ML estimates for materials that may not exist (not simulated directly).

Cr-Hf-Au compound CrHfAu (P4/nmm) / ML-DFT (r2SCAN) / reflectivity at 650 nm 51.7 %
Cr2BC (R-3m) / ML-DFT (r2SCAN) / reflectivity at 650 nm 57.6 %
Ca₃In₈Ga₈Ag₅Au₃ (C2/m) / ML-DFT (r2SCAN) / reflectivity at 650 nm 73.3 %
Hf₅ON₄ (R3̄m) / ML-DFT (r2SCAN) / reflectivity at 650 nm 85.5 %
NdMgNi4 (F-43m) / ML-DFT (r2SCAN) / reflectivity at 650 nm 64.6 %
Tl-Ir-Zn compound TlIr₆Zn₅ (Immm) / ML-DFT (r2SCAN) / reflectivity at 650 nm 48.0 %
Co₅B₂P (P3m1) / ML-DFT (r2SCAN) / reflectivity at 650 nm 54.4 %
LiHg (Cmcm) / ML-DFT (r2SCAN) / reflectivity at 650 nm 76.0 %
YAg4Au (F-43m) / ML-DFT (r2SCAN) / reflectivity at 650 nm 53.6 %
Ba₄Ge₂Ir₅ (P2/m) / ML-r2SCAN+rVV10 / reflectivity at 650 nm 48.1 %
Ru-Ni compound RuNi₃ (I4/mmm) / ML-DFT (r2SCAN) / reflectivity at 650 nm 71.9 %
Ca-La-Ag-Sn compound CaLaAgSn (F4̄3m) / ML-DFT (r2SCAN) / reflectivity at 650 nm 47.2 %
Sr₂Ge₃Ga₂ (C2/m) / ML-DFT (r2SCAN) / reflectivity at 650 nm 47.6 %
lanthanum scandium arsenide (LaScAs) (P4/nmm) / ML-r2SCAN+rVV10 / reflectivity at 650 nm 41.1 %
Sc₃HfO₂Se₂ (P3m1) / ML-DFT (r2SCAN) / reflectivity at 650 nm 47.8 %
barium magnesium arsenide (BaMgAs₆) (Cm) / ML-r2SCAN+rVV10 / reflectivity at 650 nm 37.9 %